Rough figures, taken from calculations and perturbed at random.

Next is Rb2TeCl6(100) on top of SrO2(001), where approximate r2SCAN+rVV10 with HSE06 band edges puts the electron barrier from SrO2 into Rb2TeCl6 at about -2.04 eV.
Based on approximate r2SCAN+rVV10 with HSE06 band edges, the electron barrier from AlSb into Al2O3 for monoclinic Al2O3(100) on top of AlSb(110) is estimated at about 2.6 eV.
What does approximate r2SCAN+rVV10 with HSE06 band edges give for the electron barrier from In2S3 into CdO of Fm-3m CdO(100) on I41/amd In2S3(001)? -1.7 eV.
Modelling Pnnm FeSe2(101) on I-4 ZnGa2Te4(100) with approximate r2SCAN+rVV10 with HSE06 band edges, one finds that the electron barrier from ZnGa2Te4 into FeSe2 is about 1.09 eV.
Approximate r2SCAN+rVV10 with HSE06 band edges | Fm-3m PbF2(111) on P-3m1 ZrS2(0001) | electron barrier from ZrS2 into PbF2 | about 3.6 eV
System: MnO(100) on top of Cu2HgSiTe4(001); functional: approximate r2SCAN+rVV10 with HSE06 band edges; electron barrier from Cu2HgSiTe4 into MnO: 1.3 eV.
Based on approximate r2SCAN+rVV10 with HSE06 band edges, the electron barrier from BeS into RbLuS2 for RbLuS2(10-14) on top of BeS(110) is estimated at about -0.2 eV.
For YInO3(10-10) on top of Cu2O(110), approximate r2SCAN+rVV10 with HSE06 band edges gives the electron barrier from Cu2O into YInO3 as 0.3 eV.
